Neural-network predictions

| formula | symmetry | system | functional | remark | result |
|---|---|---|---|---|---|
| KRbEu2Bi2 | P1 | - | ML-HSE | - | predicted band gap 1.09 eV |
| tetragonal AgZn2GaTe4 | I-42m | Ga vacancy (V_Ga), in the growth limit that most favours this defect | ML-r2SCAN+rVV10 with HSE06 band edges | further charges may be stable | formation energy with Fermi level in mid gap 1.36 eV |
| tetragonal AgBe2InSe4 | I-4 | Li incorporated on the Be sublattice (Li_Be) | an ML model of the study of a defect (r2SCAN, against HSE06's band edges) | further charges may be stable | defect's formation energy in mid-gap, under the growth that favours it 0.06 eV |
| tetragonal Mg3Ni2Os4 | I4_1/amd | - | ML-r²SCAN | - | predicted band gap 0.00 eV |
| Rh(111) on LiF(001) (rock salt structure) | - | - | ML-r2SCAN+rVV10 | this method failed a lab check | work of separation 0.44 J/m² |
| rhombohedral ZnSiAg2Se4 | R3c | - | ML-HSE | - | electronic permittivity 6.22 |
| Sr3PN | P63/mmc | - | ML-HSE | - | electronic permittivity 6.95 |
| orthorhombic Ca2CoPd3F12 | P222_1 | - | ML-r2SCAN+U | - | predicted band gap 1.36 eV |